Task: estimate the ML-r²SCAN+rVV10 result for amorphous Zr0.5Sr0.36La0.14O1.57 (remark: a learned potential made the glass).
Answer: density 5.12 g/cm³

Task: estimate the ML-r²SCAN+rVV10 result for Pm-3m YB6(110) on Fdd2 TiP2S6(100) (remark: this method failed a lab check).
Answer: work of separation 0.98 J/m²

Q: What does ML-r2SCAN give for monoclinic CsPtNi5MnAs2 in P21/m?
A: The bulk modulus is 63 GPa.

Q: What does ML-r²SCAN+rVV10 on a learned potential's paths give for diffusion of interstitial aluminum in cubic ordered In0.875Al0.125P in F-43m (ion charge: 3, path: the easiest)?
A: The migration barrier is 1.53 eV.

Task: estimate the ML-r²SCAN+rVV10 result for face-centered cubic Au(110)/cubic RuAl(110) (remark: this method failed a lab check).
Answer: work of separation 3.20 J/m²

Task: estimate the ML-r2SCAN result for a (0 0 1) slab of orthorhombic CeAuIn2 in Cmcm.
Answer: work function 3.87 eV

Task: estimate the ML-r²SCANh result for TcSi23O44(BO3) in P1 (remark: without LO-TO splitting).
Answer: top optical phonon 1351 cm-1

Task: estimate the ML-r2SCAN result for amorphous Si52Ta48 oxide (remark: a learned potential made the glass).
Answer: formation energy -2.92 eV/atom

Task: estimate the ML-r2SCAN result for triclinic LiBi3 in P-1.
Answer: phonon-limited resistivity at 300 K 77 μΩ cm

Q: What does ML-r²SCAN+rVV10 give for rhombohedral SrSn2As2(0001)/CsCl-type TiTc(100) (remark: this method failed a lab check)?
A: The work of separation is 2.76 J/m².

Task: estimate the ML-r2SCAN result for VRh on top of CdZnTe2(110).
Answer: interface energy 0.84 J/m²

Task: estimate the ML-r2SCAN result for monoclinic Hf2CuSn2 in C2/m.
Answer: plasma frequency 3.13 eV